At the ML-r2SCAN level, Au2La13 in P-1 shows a product of bulk resistivity and mean free path (ρ_0λ) along the optimal axis of 28 ×10⁻¹⁶ Ω m².
According to ML-r2SCAN+rVV10 shifted to the HSE06 gap, UPa3Rb4S12 in Im-3m has a lowest photon energy with direct absorption coefficient α_dir ≥ 1 μm⁻¹ of 1.7 eV.
At the ML-r2SCAN+rVV10 level, WBa2Si in Fm-3m shows a theoretical density of 6.2 g cm⁻³.
According to ML-r2SCAN, TiCuBa in C2/c has an ε_2^inter(1 eV) of 27.
At the ML-r2SCAN level, AlMg3Ba4 in P4/mmm shows a ρλ of 24 ×10⁻¹⁶ Ω m².
At the ML-HSE06 level, Y2Se2Te in Immm shows a refractive index of 2.6.
According to ML-r2SCAN shifted to the HSE06 gap, ZrCaLi2O4 in I-4m2 has an Abbe no. of 40.
At the ML-r2SCAN+rVV10 level, Cmcm ZrSi2(010) on F-43m YBi(110) shows a shortest interatomic distance across the interface of 2.8 Å.
According to ML-DD-r2SCANH, WRb4S5 in P2_1 has a DD-r2SCANH minimum direct gap minus fundamental gap of 0.03 eV.
According to ML-r2SCAN+rVV10, LaSb3 in Pmm2 has an intensity reflection coefficient at 550 nm of 53 %.
At the ML-HSE06 level, SnGa4O7 in Cc shows a predicted min. direct gap of 4.0 eV.
At the ML-r2SCAN and PBEsol+U level, Ni4MnSi2S7 in C2 shows a largest squared electromechanical coupling factor for thickness-shear vibration of 1 %.